Compound & Symmetry & Case & Theory & Remark & Result \\
\hline
amorphous Hf56Y21N15Zr8 oxide & - & - & ML-DFT (r2SCAN) & a learned potential made the glass & static relative permittivity ε$_{r}$ 19.4 \\
TaB/InP(110) & - & - & ML-DFT (r2SCAN) & - & γ$_{int}$ 1.72 J m-2 \\
orthorhombic Mg$_{6}$MnPt$_{5}$ & Immm & - & ML-hybrid DFT (HSE06) & - & predicted band-gap energy 0.00 eV \\
InP/a-YPO$_{4}$ interface & - & - & ML-r2SCAN with hybrid band edges & a learned potential made the glass; this method failed a lab check & CBO (barrier for electrons) 3.97 eV \\
trigonal CaGd$_{15}$O$_{24}$ & P3m1 & - & ML-hybrid DFT (HSE06) & - & predicted band-gap energy 0.00 eV \\
LiCuSbO4 & Imma & - & ML-DFT (r2SCAN) & - & bulk modulus B 110 GPa \\
monoclinic LaGaSe$_{2}$ & Pm & - & ML-r2SCAN+rVV10 & - & bulk modulus B 65 GPa \\
cubic HgF$_{2}$(111)/hexagonal MoTe$_{2}$(0001) & - & - & ML-r2SCAN+rVV10 & this method failed a lab check & ideal work of separation (W$_{sep}$) 0.53 J m-2 \\
rhombohedral Ag$_{3}$PO$_{4}$ & R3c & - & ML-DFT (r2SCAN) & without LO-TO splitting & highest phonon wavenumber at q = 0 (without LO–TO splitting) 999 cm⁻¹ \\
tetragonal Li$_{2}$MgCl$_{4}$ & P4$_{1}$22 & - & ML-r2SCAN+rVV10 & - & r2SCAN-BTE orientationally averaged lattice thermal conductivity at 300 K in the isotopically pure limit 2.11 W/m-K \\
I-43d Bi4Ge3O12(110) on P21/c ZrO2(111) & - & - & ML-r2SCAN+rVV10 & this method failed a lab check & ideal work of separation (W$_{sep}$) 1.22 J m-2 \\
monoclinic Sr(OH)$_{2}$ & P2$_{1}$/c & - & ML-r2SCAN+rVV10 & - & ΔH$_{f}$ -2.05 eV per atom \\
orthorhombic Li$_{2}$S·5H$_{2}$O & Cmcm & - & ML-r2SCAN and r2SCAN+rVV10 & - & static k value 5.74 \\
tetragonal KLaSe$_{2}$ & I$\bar{4}$2d & (1 1 0) slab & ML-r2SCAN+rVV10 & - & surface energy per unit area 0.47 J m-2 \\
Os(0001)/Zr-terminated SrZrO$_{3}$(101) interface & - & - & ML-r2SCAN+rVV10 with HSE06 band edges & - & barrier height Φ$_{Bn}$ 2.34 eV \\
WS$_{2}$ monolayer on a Cd(0001) electrode & - & - & ML-r2SCAN+rVV10 with HSE06 band edges & this method failed a lab check & barrier height Φ$_{Bn}$ 0.32 eV \\